At the ML-r2SCAN meta-GGA level, Hf2TiIn2 (C2/m) shows a formation energy of -0.2 eV/atom.
At the ML-r2SCAN+rVV10 with HSE06 band edges level, BaAgP(0001) covered by Ti5Si3(0001) (remark: this method failed a lab check) shows an electron barrier of 0.5 eV.
According to ML-r2SCAN+rVV10, Fm-3m Be2C(111) on F-43m CdTe(110) (remark: this method failed a lab check) has a work of separation of 0.3 J/m².
According to ML-r2SCAN with HSE06's shift, amorphous Sc-Mg-Hf-O (cation ratio Sc:Mg:Hf = 66:29:5) (remark: a learned potential made the glass; this method failed a lab check) has an estimated Tauc gap of 5.4 eV.
At the ML-RPBE level, the (100) surface of ZrCu4Al2 (P21/m) shows an adsorption energy of CO by RPBE of -1.2 eV.
According to ML-r2SCAN meta-GGA, the (110) facet of Dy3ZrO5N (Cmc21) (remark: 4f levels left out) has an ionization potential of 4.7 eV.
At the ML-r2SCAN with HSE06's shift level, amorphous Li-Ti-Si-O (cation ratio Li:Ti:Si = 67:26:7) (remark: a learned potential made the glass; this method failed a lab check) shows an estimated Tauc gap of 4.5 eV.
At the ML-r2SCAN+rVV10 level, ZrS3(001)/Ca5P3O12F(11-20) (remark: this method failed a lab check) shows a work of separation of 0.3 J/m².